* TlNaK2Br6 (No. 225): ML-r2SCAN+rVV10 CBM effective mass 0.39 m_e